Estimates only: a machine-learned model predicted what each named method would give, and no value below is a calculation or measurement. Some random noise has been added.

[ML-estimated r2SCAN] The solute segregation energy (energy with the dopant at its preferred interface site less that with it in the semiconductor) for Sb occupying one Ge site at the buried interface of CaGe-covered Ge(001) (remark: an idealized interface) is about -1.5 eV.
ML-estimated r2SCAN predicts the solute segregation energy (energy with the dopant at its preferred interface site less that with it in the semiconductor) for an interstitial B atom at the interface of WGe2 on Si(001) (remark: an idealized interface) to be -3.84 eV.
In ML-estimated HSE06, the defect-defect binding energy associated with Zn substituting for Ga and Se occupying one P site in adjacent positions in the GaP lattice (remark: all defects neutral) is 2.5 eV.
At the ML-estimated HSE06 level, the total binding energy for a cluster of one Si and three Se substituted next to a vacancy in germanium (remark: all defects neutral) is 6.3 eV.
The interstitial trapping energy (energy before capture minus energy after, neutral charge states throughout) that ML-estimated HSE06 assigns to an interstitial Au atom added to a vacancy with four As on neighbouring lattice sites in germanium is 3.16 eV.
Checked the ML-estimated HSE06 defect-pair binding energy (all species neutral, positive for attraction) for one Ru atom in an interstitial position adjacent to a single Ti interstitial in HfO2 (Pca21) and got 0.9 eV.
For an extra Cu atom between lattice sites adjacent to Ta at an interstitial site in Ge (remark: all defects neutral), the binding energy at the ML-estimated HSE06 level of theory is 1.24 eV.
The ML-estimated r2SCAN+rVV10 functional places the relaxed adhesion energy (work per area to split the interface, minimized over which surface keeps the impurity) for Sn(100) bonded to δ-MoN-type MoN(0001) with 9.7 atoms/nm² of Ti in between (remark: this method has passed no lab check, and failed one on pairs that react) at about 2.9 J/m2.
The table lists the ML-estimated HSE06 pairwise binding energy for a single Au interstitial next to substitutional Be on the B site in BN (P63/mmc) (remark: all defects neutral) as 2.54 eV.
The cluster binding energy (isolated neutral vacancy and dopants minus the neutral cluster) for a vacancy whose nearest neighbours include two Bi and two Te in Si (Fd-3m), according to ML-estimated HSE06, is 8.88 eV.
At the ML-estimated HSE06 level, the binding energy (cost of moving the two defects far apart, all species neutral) for the centre in HfSiO4 resulting from the capture of interstitial Ru by the O vacancy is 3.50 eV.
